Estimated by a model fitted to DFT

## baddeleyite (zirconia), Zr-site W next to Zr-site Ga
estimated HSE06 results
binding energy of the complex (positive if bound) for Ga$_{\mathrm{Zr}}$[−] + W$_{\mathrm{Zr}}$[2+] ⇌ (Ga$_{\mathrm{Zr}}$-W$_{\mathrm{Zr}}$)[+]: 0.74 eV

## 4H-silicon carbide, Si-site Cl next to Si-site As
ML-HSE06 results
binding energy of the complex (positive if bound) for Fermi level at the valence band maximum: -1.4 eV

## 2H-tungsten disulfide, W-site In next to W-site Be
ML-HSE06 results
binding energy of the complex (positive if bound) for neutral defects: 0.7 eV

## 2H-molybdenum disulfide (space group #194), vacancy on the S sublattice next to S-site N
ML-predicted HSE06 results
binding energy of the complex (positive if bound) for N$_{\mathrm{S}}$[−] + V$_{\mathrm{S}}$[−] ⇌ (N$_{\mathrm{S}}$-V$_{\mathrm{S}}$)[2−]: -0.07 eV

## cubic Sc2O3 (space group Ia-3), K on Sc's site next to a vacancy of O
estimated HSE06 results
binding energy of the complex (positive if bound) for K$_{\mathrm{Sc}}$[2−] + V$_{\mathrm{O}}$[+] ⇌ (K$_{\mathrm{Sc}}$-V$_{\mathrm{O}}$)[−]: 1.38 eV

## m-hafnium oxide, interstitial O next to interstitial Hf
ML-HSE06 results
binding energy of the complex (positive if bound) for neutral defects: 5.92 eV

## diamond-cubic germanium, substitutional Sr next to substitutional Sb
ML-HSE06 results
binding energy of the complex (positive if bound) for Sb$_{\mathrm{Ge}}$[+] + Sr$_{\mathrm{Ge}}$[−] ⇌ (Sb$_{\mathrm{Ge}}$-Sr$_{\mathrm{Ge}}$)[0]: 0.6 eV

## diamond cubic silicon (space group #227), substitutional Sn next to substitutional Ag
ML-predicted HSE06 results
binding energy of the complex (positive if bound) for neutral defects: 0.29 eV

## IGZO (InGaZnO$_{4}$) (space group #10), Ga-site Si next to In-site Ag, an ordered alloy
surrogate HSE06 results
binding energy of the complex (positive if bound) for neutral defects: 2.75 eV

## wurtzite gallium nitride (space group #186), Ga-site Al next to Ga-site Ag
ML-predicted HSE06 results
binding energy of the complex (positive if bound) for neutral defects: 0.07 eV

## Si2N2O (space group Cmc21), In on Si's site next to Li on Si's site
ML-predicted HSE06 results
binding energy of the complex (positive if bound) for neutral defects: 1.29 eV

## sphalerite zinc telluride, Zn-site Ti next to Zn-site Ti
estimated HSE06 results
binding energy of the complex (positive if bound) for neutral defects: 0.19 eV

## zinc-blende InP (space group F-43m), P on In's site next to Zr on In's site
surrogate HSE06 results
binding energy of the complex (positive if bound) for P$_{\mathrm{In}}$[0] + Zr$_{\mathrm{In}}$[+] ⇌ (P$_{\mathrm{In}}$-Zr$_{\mathrm{In}}$)[+]: 0.29 eV

## α-quartz GeO2 (space group P3121), Ag on Ge's site next to interstitial Fe
estimated HSE06 results
binding energy of the complex (positive if bound) for Ag$_{\mathrm{Ge}}$[2−] + Fe$_{\mathrm{i}}$[+] ⇌ (Ag$_{\mathrm{Ge}}$-Fe$_{\mathrm{i}}$)[−]: 3.18 eV

## wurtzite zinc oxide, interstitial Zn next to Zn-site Sn
ML-HSE06 results
binding energy of the complex (positive if bound) for neutral defects: 0.05 eV

## zinc-blende ZnSe (space group F-43m), Mg on Zn's site next to Mn on Zn's site
ML-estimated HSE06 results
binding energy of the complex (positive if bound) for Fermi level in the middle of the gap: 0.11 eV

## zinc-blende cadmium telluride (space group #216), vacancy on the Te sublattice next to Cd-site Hf
ML-predicted HSE06 results
binding energy of the complex (positive if bound) for Hf$_{\mathrm{Cd}}$[2+] + V$_{\mathrm{Te}}$[2+] ⇌ (Hf$_{\mathrm{Cd}}$-V$_{\mathrm{Te}}$)[4+]: -1.32 eV

## rutile tin dioxide, interstitial H next to O-site C
surrogate HSE06 results
binding energy of the complex (positive if bound) for C$_{\mathrm{O}}$[4+] + H$_{\mathrm{i}}$[+] ⇌ (C$_{\mathrm{O}}$-H$_{\mathrm{i}}$)[5+]: -1.11 eV

## sapphire (alumina), Al-site Sb next to Al-site Li
surrogate HSE06 results
binding energy of the complex (positive if bound) for Li$_{\mathrm{Al}}$[0] + Sb$_{\mathrm{Al}}$[2+] ⇌ (Li$_{\mathrm{Al}}$-Sb$_{\mathrm{Al}}$)[2+]: 0.71 eV

## beta-silicon nitride, interstitial O next to Si-site Ta
ML-estimated HSE06 results
binding energy of the complex (positive if bound) for Fermi level in the middle of the gap: 2.44 eV

## ordered Hf$_{0.5}$Zr$_{0.5}$O$_{2}$ (space group #7), interstitial Be next to Hf-site Sr, an ordered alloy
ML-HSE06 results
binding energy of the complex (positive if bound) for neutral defects: 7.37 eV

## bixbyite In2O3 (space group Ia-3), S on O's site next to interstitial Cl
surrogate HSE06 results
binding energy of the complex (positive if bound) for neutral defects: 0.24 eV

## zinc-blende gallium phosphide (space group #216), interstitial N next to Ga-site In
estimated HSE06 results
binding energy of the complex (positive if bound) for In$_{\mathrm{Ga}}$[0] + N$_{\mathrm{i}}$[0] ⇌ (In$_{\mathrm{Ga}}$-N$_{\mathrm{i}}$)[0]: 0.07 eV

## zircon-type ZrSiO$_{4}$, Zr-site Ti next to Si-site Al
estimated HSE06 results
binding energy of the complex (positive if bound) for neutral defects: 0.3 eV